Estimates from a network trained on simulations for real and hypothetical materials:

When the BaHfxGe1−xO3 (x = 0.75)–KTaO3 heterointerface, (001) orientation, at the in-plane lattice constant of Ca0.5Pb0.5HfO3 is calculated with an ML model of a dielectric-dependent hybrid + spin-orbit coupling (remark: this method failed a lab check), the hole barrier from the first layer into the second is -0.3 eV.
We ran ML-r²SCAN on Li5V5Fe6O16 [P-1] and found that its mean electron mass is 10 electron masses.
We ran ML-r2SCAN+rVV10 on the point defect V_Ge^{0} in CuGeAsPo [R3m] (Ge-rich chemical potentials) and found that its defect formation energy is 0.7 eV.
When the point defect Cr_Sn in Cu2SnO4 [Imma] is calculated with ML-r2SCAN with HSE06 band edges (remark: further charges may be stable), the transition level above valence band (0/-1) is 1.5 eV.
When TcSi18N30H11 [P1] is calculated with ML-r²SCAN, the bulk modulus is 115 GPa.
When Zn4AgIn3 [P4/mmm] is calculated with ML-r²SCAN, the energy of formation is 0.1 eV per atom.
When the (001) surface of Ga5Te [C2/m] is calculated with an ML model of the study of adsorption in HSE06+D4 (starting from r2SCAN's structures), the adsorption energy of S by HSE06+D4 is -0.3 eV.
We ran ML-r²SCAN on TlIn10Ga3As3P11 [P-1] and found that its electronic permittivity is 11.
When InMnIr6 [P4/mmm] is calculated with ML-r²SCAN, the plasma frequency is 4.5 eV.
When the BaSnxTi1−xO3 (x = 0.5)–LaScO3 heterointerface, (001) orientation, at the in-plane lattice constant of Y0.5Bi0.5LuO3 is calculated with an ML model of a dielectric-dependent hybrid + spin-orbit coupling (remark: this method failed a lab check), the electron barrier from the first layer into the second is 1.7 eV.
When K2SeClF5 [P21/c] is calculated with ML-r²SCAN, the shear modulus is 9 GPa.
When the Ni5Ga3/InAlAs2 (001) metal-semiconductor junction is calculated with ML-r²SCAN, the interface energy is 1.0 J/m².
When ZnNiCoF6 [P-31c] is calculated with ML-HSE06, the estimated band gap is 5.0 eV.
We ran ML-HSE06 + spin-orbit coupling on ZnSe0.4375Te0.5625/In0.875Ga0.125As on InAs0.75P0.25(110) (remark: this method failed a lab check) and found that its hole barrier from the first layer into the second is -0.3 eV.
We ran an ML model of a dielectric-dependent hybrid + spin-orbit coupling on La0.5Bi0.5AlO3/LaAlO3 on SrGeO3(001) (remark: this method failed a lab check) and found that its hole barrier from the first layer into the second is 0.4 eV.
We ran ML-r²SCAN on Be solute in hcp Co at 600 K and found that its free energy of segregation to grain boundaries is -0.3 eV.
When the (116) surface of VAu2 [I41/amd] is calculated with ML-r²SCAN, the work function is 4.6 eV.
We ran ML-r²SCAN on HfZr8Ta3O12 [C222] and found that its bulk modulus is 219 GPa.
We ran an ML model of a dielectric-dependent hybrid + spin-orbit coupling on the BaTiO3–NaTaO3 heterointerface, (001) orientation, at the in-plane lattice constant of AgNbO3 (remark: this method failed a lab check) and found that its hole barrier from the first layer into the second is 0.6 eV.
When amorphous Sb20Mg38S42 is calculated with ML-r2SCAN+rVV10 (remark: a learned potential made the glass), the formation energy is -1.0 eV/atom.
When the (100) surface of ZrTaOs2 [Fm-3m] is calculated with ML-r²SCAN, the work function is 3.8 eV.
When Sr4Zn12Ag9Au27 [C2/m] is calculated with ML-r²SCAN, the plasma frequency is 4.7 eV.
We ran an ML model of a learned potential on a-SiSeS (atomic ratio Si:Se:S = 15:70:15) and found that its density is 3.3 g/cm³.
We ran an ML model of a dielectric-dependent hybrid + spin-orbit coupling on the SrxCa1−xZrO3 (x = 0.5)–LaInO3 heterointerface, (001) orientation, at the in-plane lattice constant of LaScO3 (remark: this method failed a lab check) and found that its hole barrier from the first layer into the second is -0.7 eV.